Estimates, from a fitted model

# ML-estimated Debye temperature [K]; ML-estimated elastic modulus E [GPa]
YV6Ge6 (P6/mmm): 523 250
SrSn<sub>0.85</sub>Ge<sub>0.15</sub>P: 248 64
AgAuSe<sub>4</sub>O<sub>14</sub>: 221 34
V0.95Ta0.05: 360 110
Mn<sub>3</sub>Si<sub>2</sub>S<sub>6</sub>: 287 61
SmIn₆Pd: 192 65
PAsPd<sub>5</sub> (Fd-3m, no. 227): 234 100
FeRhAs: 292 150
TbPPt: 267 140
Ba<sub>3</sub>SiTe<sub>5</sub>: 154 35
BaTi2Bi2: 184 62
TaSiNi<sub>2</sub>W<sub>7</sub>: 344 360
Dy<sub>2</sub>ZnS<sub>4</sub>: 275 77
NiRuVGe: 289 150
GdMgGe: 301 110
RhSiP: 500 260
Mo3S2Sn3: 297 140
GdCoO3: 463 240
Tb3Re3Ni2O14: 409 190
KPW2O9 (P212121): 319 80
Mn<sub>2</sub>CuC: 416 180
Ca<sub>2</sub>Mn(SeO)<sub>2</sub>: 290 68
Sn<sub>0.56</sub>Pb<sub>0.44</sub>Te<sub>0.6</sub>Se<sub>0.4</sub>: 182 59
SrAg<sub>2</sub>GeO<sub>4</sub>: 252 60
ErNiRh<sub>4</sub>: 322 210
MgSbO5: 494 150
KLiZrS<sub>3</sub> (Pnma, no. 62): 290 55
YFe: 295 90
Er<sub>2</sub>Au<sub>5</sub>Pd<sub>2</sub>Te<sub>2</sub>: 172 80
EuIn<sub>7</sub>Pt<sub>2</sub>: 186 80
Pb2W3S8: 210 73
Ba<sub>4</sub>Rh<sub>3</sub>O<sub>10</sub> (Pbam, no. 55): 306 110